Estimated by a model fitted to DFT

ML-estimated r2SCAN+rVV10 run on P63/mmc NbSe2(0001) on Fd-3m PrMg2(111) finished: separation work = 2.2 J/m²
ML-estimated r2SCAN+rVV10 run on AuSn₄ (001) grown on Co₂Al₉ (001) finished: separation work = 1.78 J/m²
ML-estimated r2SCAN+rVV10 run on Pm-3n V3Sb(111) on C2 Ni5Ge3(100) finished: separation work = 4.33 J/m²
ML-estimated r2SCAN+rVV10 run on YB₁₂ (111) grown on BaTe₃ (100) (remark: this method failed a lab check: work of separation) finished: separation work = 1.32 J/m²
ML-estimated r2SCAN+rVV10 run on Li (100) grown on Co₂FeSi (100) finished: separation work = 2.48 J/m²
ML-estimated r2SCAN+rVV10 run on Fm-3m YB12(100) on P6/mmm YB2(11-20) finished: separation work = 3.59 J/m²
ML-estimated r2SCAN+rVV10 run on hexagonal Co (0001) grown on TbNiSb (110) (remark: this method failed a lab check: work of separation) finished: separation work = 2.79 J/m²
ML-estimated r2SCAN+rVV10 run on SrO₂ (001) grown on Bi₂Al₄O₉ (001) finished: separation work = 0.41 J/m²
ML-estimated r2SCAN+rVV10 run on Li (110) grown on TaSi₂ (0001) finished: separation work = 2.05 J/m²
ML-estimated r2SCAN+rVV10 run on Na (110) grown on TaAs (001) finished: separation work = 1.16 J/m²
ML-estimated r2SCAN+rVV10 run on Pb (110) grown on As (0001) finished: separation work = 0.53 J/m²
ML-estimated r2SCAN+rVV10 run on Fdd2 Ag2O3(110) on C2/c Bi2Se3O10(100) finished: separation work = 0.66 J/m²
ML-estimated r2SCAN+rVV10 run on Fm-3m Ni(100) on P63mc CdS(10-10) (remark: this method failed a lab check: work of separation) finished: separation work = 1.82 J/m²
ML-estimated r2SCAN+rVV10 run on RuAl (111) grown on Y₂C (0001) finished: separation work = 3.52 J/m²
ML-estimated r2SCAN+rVV10 run on P21/m Ir4Si5(10-1) on Pm-3m Sc3InN(111) finished: separation work = 3.28 J/m²
ML-estimated r2SCAN+rVV10 run on Mo₂GaC (0001) grown on Ta₆S (10-1) finished: separation work = 4.71 J/m²